Estimates, from a fitted model

compound | ML-estimated second-order elastic constant C11 [GPa]
VCaHO₃, 204
ScBa, 29.8
CeSbO₄, 216
F2, 6.3
Nb₂.₉₈₈Sn₀.₉₉₆Co₀.₀₀₀₄Fe₀.₀₁₉₆, 241
GeRh3, 324
SrCaMg6Si4, 114
K₂Lu₃B₁₈Ir₆C₃, 367
Na2AgBiBr6, 32.5
Pr2Eu2Fe2O9, 228
MnSi2, 332
Mo₀.₇Co₀.₃, 384
Nb₀.₂Mo₀.₈ (Im3̄m, cubic), 422
Sc4Si3, 193
Nb3.44Ge0.56, 268
Sn₂AgAl, 90